{"formula": "RbAg2NbTe4", "sg": "#40", "case": "Nb-site vacancy, Δμ at the growth limit of lowest defect ΔHf", "xc": "ML-r2SCAN with HSE06 band edges", "remark": "further charges may be stable", "formation energy in the +1 charge state with the Fermi level at the valence band maximum [eV]": 1.20}
{"formula": "LaZnPO", "sg": "#129", "case": "S replacing P, Δμ at the growth limit of lowest defect ΔHf", "xc": "ML-r2SCAN with HSE06 band edges", "remark": "further charges may be stable", "formation energy in the +1 charge state with the Fermi level at the valence band maximum [eV]": -0.39}